compound; symmetry; case; functional; remark; result
Zr3Al4Zn5Co6; Imm2; Al and Zr on each other's sites, charge: 0; ML-r²SCAN; -; site-exchange energy for two neighboring atoms 0.88 eV
glassy 74HfO2·20SiO2·6MgO; -; -; ML-r2SCAN+rVV10; a learned potential made the glass; gravimetric density 7.77 g cm⁻³